In4HfSe8 (space group R3m), (01-15) surface by ML-RPBE -> H adsorption energy (RPBE) 0.17 eV
glassy Mg–H (81 at.% Mg and 19 at.% H, 2.134 g/cc) by ML-r2SCAN+rVV10 (remark: a learned potential made the glass) -> energy of formation from the elements 0.04 eV per atom
AlF$_3$ (space group R-3c) by ML-r2SCAN -> mean linear CTE at 300 K 17.6 10⁻⁶/K
Ge$_3$W$_4$Te$_8$I$_6$ (0001) surface (space group P312) by ML-r2SCAN+rVV10 -> surface energy γ 0.11 J/m²
R-3m RbDyS2(10-14) on Pm-3m RbHgF3(110) by ML-r2SCAN+rVV10 (remark: this method failed a lab check) -> work of separation 0.97 J/m²
K$_4$(H$_3$AsO$_4$)(HSO$_4$)$_2$(SO$_4$) (space group P1) by ML-r2SCAN -> m$_e$* 0.78 m_e
SrCdS$_2$ (space group Pnma) by ML-r2SCAN -> static ε$_r$ 16.7
PtFe$_4$Sn$_6$ (31-2) surface (space group I-42m) by ML-r2SCAN -> surface energy γ 0.83 J/m²
Sb(0001)/1L-PtSe$_2$ by ML-r2SCAN+rVV10 -> unrelaxed W$_{sep}$ 0.27 J/m²
As(01-12)/1L-MoSSe (Se side down) by ML-r2SCAN+rVV10 -> unrelaxed W$_{sep}$ 0.38 J/m²
Li$_2$Se$_2$O$_7$ (space group P-3m1) by ML-DD-r2SCANH -> estimated electronic band gap 7.61 eV
W$_3$Ru electrode on ZrO$_2$ by ML-r2SCAN (remark: a learned potential made the glass; this method failed a lab check) -> effective workfunction Φ$_{eff}$ 4.14 eV
crystalline Mo$_3$Ti electrode on HfO$_2$, with 7 interfacial O atoms per nm² by ML-r2SCAN (remark: a learned potential made the glass; this method failed a lab check) -> effective workfunction Φ$_{eff}$ 4.22 eV
In0.25Al0.75N/In0.25Ga0.75N on GaN(0001) by ML-HSE06 + SOC (remark: this method failed a lab check) -> conduction band step from In$_{0.25}$Al$_{0.75}$N to In$_{0.25}$Ga$_{0.75}$N -0.74 eV
monolayer HfS2 on NbC(100) by ML-r2SCAN+rVV10 with HSE06 band edges (remark: this method failed a lab check) -> n-type Schottky barrier height 0.25 eV
glassy Ti$_{0.66}$Hf$_{0.21}$Al$_{0.13}$O$_x$ by ML-r2SCAN+rVV10 (remark: a learned potential made the glass) -> density (d) 5.16 g/cm3